Estimates from a network trained on simulations for real and hypothetical materials (not first-principles results):

When a substitutional lanthanum impurity at the tin site in O$_3$Rb$_2$Sn$_2$ [I2$_1$3] is calculated with ML-HSE06 (remark: further charges may be stable), the transition level above valence band (+1/0) is 1.44 eV.
We ran ML-r2SCAN with HSE06 band edges on hydrogen in an interstitial position in Mg$_2$O$_8$Ti$_3$ [P6$_3$mc] (remark: further charges may be stable) and found that its transition level above valence band (+1/0) is 3.74 eV.
When a substitutional carbon impurity at the silicon site in zinc silicon diphosphide [I-42d] is calculated with ML-r2SCAN with HSE06 band edges (remark: further charges may be stable), the transition level above valence band (+1/0) is 0.01 eV.
We ran ML-HSE06 on Al on Mg's site in MgZnS2 [P-4m2] (remark: further charges may be stable) and found that its transition level above valence band (+1/0) is 3.79 eV.
When Mo on Zn's site in ZnSnAsP [I212121] is calculated with ML-r2SCAN with HSE06 band edges (remark: further charges may be stable), the transition level above valence band (+1/0) is 0.68 eV.
When a substitutional lithium impurity at the strontium site in GaNbO$_6$Sr$_2$ [I4/m] is calculated with ML-DD-RSH-CAM (remark: further charges may be stable), the transition level above valence band (+1/0) is 1.27 eV.
When a substitutional iron impurity at the magnesium site in CdHg$_2$MgTe$_4$ [I-42m] is calculated with ML-r2SCAN+rVV10 with HSE06 band edges (remark: further charges may be stable), the transition level above valence band (+1/0) is 0.40 eV.
We ran ML-r2SCAN with HSE06 band edges on a substitutional fluorine impurity at the oxygen site in Ho$_2$O$_{12}$S$_3$ [Pbcn] (remark: further charges may be stable; 4f levels left out) and found that its transition level above valence band (+1/0) is 3.42 eV.
When a selenium-site vacancy in CaDyScSe$_4$ [P2/m] is calculated with ML-r2SCAN with HSE06 band edges (remark: further charges may be stable; 4f levels left out), the transition level above valence band (+1/0) is 1.65 eV.
When a substitutional chlorine impurity at the oxygen site in scandium orthovanadate [I4$_1$/a] is calculated with ML-r2SCAN with HSE06 band edges (remark: further charges may be stable), the transition level above valence band (+1/0) is 2.56 eV.
When a substitutional molybdenum impurity at the arsenic site in cadmium orthoarsenate [P2$_1$/c] is calculated with ML-DD-RSH-CAM (remark: further charges may be stable), the transition level above valence band (+1/0) is 4.97 eV.
We ran ML-HSE06 on Na vacancy in Na5AgP2 [Pmn21] (remark: further charges may be stable) and found that its transition level above valence band (+1/0) is 0.10 eV.
When interstitial H in K2TiO3 [Cmcm] is calculated with ML-DD-RSH-CAM (remark: further charges may be stable), the transition level above valence band (+1/0) is 5.02 eV.
When a substitutional chlorine impurity at the oxygen site in FO$_{17}$Pr$_5$Se$_3$Si$_2$ [P-1] is calculated with ML-HSE06 (remark: further charges may be stable; 4f levels left out), the transition level above valence band (+1/0) is 2.56 eV.
We ran ML-HSE06 on a substitutional ruthenium impurity at the vanadium site in K$_3$O$_3$SV [P2$_1$/m] (remark: further charges may be stable) and found that its transition level above valence band (+1/0) is 1.90 eV.
We ran ML-DD-RSH-CAM on a zinc-on-lithium antisite defect in AlF$_6$LiZn [P-31c] (remark: further charges may be stable) and found that its transition level above valence band (+1/0) is 8.97 eV.